Calculated results with some random noise added

crystal & system & theory & result \\
\hline
LaAlO3 & Pt_int^0, rhombohedral & approximate HSE06 & rate-limiting migration barrier (in all three dimensions) 1.3 eV \\
silicon & -1 state of vacancy-assisted Sn on Si sites (with V_Si), unpaired electrons: 1 & approximate r2SCAN & migration barrier (in all three dimensions) 1.32 eV \\
wurtzite BeO & Cr interstitial in the +3 charge state, unpaired electrons: 3 & approximate r2SCAN & migration energy (within the (0 0 1) plane) 2.19 eV \\
β-Ga2O3 & C interstitial with charge 0 & approximate r2SCAN & hopping barrier for long-range diffusion (along [0 1 0]) 1.95 eV \\